Surrogate-model predictions

## Nb3Se4(11-20)/TaRu(110) interface
ML-predicted r2SCAN+rVV10 results
ideal work of separation (W_sep): 2 J/m2